Predictions of a model fitted to DFT for possibly hypothetical materials (not first-principles results)

C24H26O8 (P-1) / ML-r²SCAN+rVV10 shifted to the HSE06 gap / photon energy at which the direct absorption coefficient reaches 1 μm⁻¹ 3.54 eV
orthorhombic Na₅MnN₄ (No. 59) / ML-r²SCAN shifted to the HSE06 gap / photon energy at which the direct absorption coefficient reaches 1 μm⁻¹ 2.05 eV
rhombohedral Ra₄TaMn₈Nb₃O₂₄ (No. 146) / ML-r²SCAN+U shifted to the HSE06 gap / photon energy at which the direct absorption coefficient reaches 1 μm⁻¹ 2.29 eV
Rb4Cu2BiSb (Amm2) / ML-r²SCAN+rVV10 shifted to the HSE06 gap / photon energy at which the direct absorption coefficient reaches 1 μm⁻¹ 2.07 eV
Si4H7BrO4 (P21) / ML-r²SCAN+rVV10 shifted to the HSE06 gap / photon energy at which the direct absorption coefficient reaches 1 μm⁻¹ 6.84 eV
SrHg2As4 (Pmma) / ML-r²SCAN+rVV10 shifted to the HSE06 gap / photon energy at which the direct absorption coefficient reaches 1 μm⁻¹ 1.07 eV
hexagonal LiNiVO₄ (No. 189) / ML-r²SCAN+U shifted to the HSE06 gap / photon energy at which the direct absorption coefficient reaches 1 μm⁻¹ 4.06 eV
Cs2YBiSe4 (P2/m) / ML-r²SCAN+rVV10 shifted to the HSE06 gap / photon energy at which the direct absorption coefficient reaches 1 μm⁻¹ 2.72 eV
triclinic Sr₁₁AcFe₆Mo₆O₃₆ (No. 1) / ML-r²SCAN+U shifted to the HSE06 gap / photon energy at which the direct absorption coefficient reaches 1 μm⁻¹ 1.27 eV
orthorhombic Ca₄AuSb₃ (No. 43) / ML-r²SCAN shifted to the HSE06 gap / photon energy at which the direct absorption coefficient reaches 1 μm⁻¹ 1.06 eV
triclinic C₂₀H₃₀Cl₂MnN₈O₄ (No. 2) / ML-r²SCAN+rVV10 shifted to the HSE06 gap / photon energy at which the direct absorption coefficient reaches 1 μm⁻¹ 3.95 eV
triclinic InU₃O₉ (No. 2) / ML-r²SCAN shifted to the HSE06 gap / photon energy at which the direct absorption coefficient reaches 1 μm⁻¹ 3.57 eV